Machine-learning estimates, not calculations

When tetragonal SnF4 (001) with a hexagonal MoC (10-10) overlayer is calculated with estimated r2SCAN+rVV10 (remark: this method failed a lab check: work of separation), the work per unit area to separate the interface into two free surfaces is 0.36 J/m2.

We ran estimated r2SCAN+rVV10 on tetragonal Mo5Si3 (100) with a fcc Pb (100) overlayer and found that its work per unit area to separate the interface into two free surfaces is 2.37 J/m2.

When Fm-3m MgO(100) on Pmn21 Ag3PS4(100) is calculated with estimated r2SCAN+rVV10, the work per unit area to separate the interface into two free surfaces is 0.52 J/m2.

We ran estimated r2SCAN+rVV10 on Cmcm ZrTe5(010) on P63mc PbI2(0001) (remark: this method failed a lab check: work of separation) and found that its work per unit area to separate the interface into two free surfaces is 0.18 J/m2.

We ran estimated r2SCAN+rVV10 on CaCu5-type ThIr5 (11-21) with a hexagonal LaZn5 (11-21) overlayer and found that its work per unit area to separate the interface into two free surfaces is 4.25 J/m2.

We ran estimated r2SCAN+rVV10 on Ir (001) on ZnF2 (100) (remark: this method has passed no lab check, and failed one on pairs that react) and found that its reversible work per unit area to separate the interface into two free surfaces is 0.86 J/m2.

We ran estimated r2SCAN+rVV10 on Pm-3m Ni3Si(110) on I4/mmm Bi2O2Se(103) (remark: this method failed a lab check: work of separation) and found that its work per unit area to separate the interface into two free surfaces is 2.05 J/m2.

When monoclinic Ni3Sn4 (20-1) with a hexagonal NbN (10-11) overlayer is calculated with estimated r2SCAN+rVV10, the work per unit area to separate the interface into two free surfaces is 2.92 J/m2.

We ran estimated r2SCAN+rVV10 on rhombohedral KLaO2 (0001) with an orthorhombic NiSi (001) overlayer (remark: this method failed a lab check: work of separation) and found that its work per unit area to separate the interface into two free surfaces is 0.48 J/m2.

We ran estimated r2SCAN+rVV10 on K(110) on C(110) (diamond structure) (remark: this method failed its lab check) and found that its reversible work per unit area to separate the interface into two free surfaces is 1.35 J/m2.

When rhombohedral LaCuO3 (10-14) with an orthorhombic SrNbO3 (100) overlayer is calculated with estimated r2SCAN+rVV10, the work per unit area to separate the interface into two free surfaces is 5.91 J/m2.

We ran estimated r2SCAN+rVV10 on R-3m CuGaO2(11-20) on P-6c2 BaTiSi3O9(0001) and found that its work per unit area to separate the interface into two free surfaces is 1.3 J/m2.

When orthorhombic SrSn (111) with a fcc Au (111) overlayer is calculated with estimated r2SCAN+rVV10, the work per unit area to separate the interface into two free surfaces is 1.89 J/m2.

We ran estimated r2SCAN+rVV10 on Zr(0001) on ZrSiO4(100) (zircon structure) (remark: this method failed a lab check: a work of adhesion's change between two substrates) and found that its reversible work per unit area to separate the interface into two free surfaces is 1.86 J/m2.

We ran estimated r2SCAN+rVV10 on tetragonal RuIn3 (101) with a fcc Pb (100) overlayer (remark: this method failed a lab check: work of separation) and found that its work per unit area to separate the interface into two free surfaces is 1.32 J/m2.

When tetragonal BiOF (001) with a tetragonal Cu2ZnSiTe4 (110) overlayer is calculated with estimated r2SCAN+rVV10, the work per unit area to separate the interface into two free surfaces is 0.34 J/m2.